Calculated results with some random noise added

{"formula": "AlN", "case": "vacant N site neighboring Hf at the Al position", "xc": "approximate HSE", "(-1/-2) thermodynamic transition level above the valence band edge [eV]": 4.82}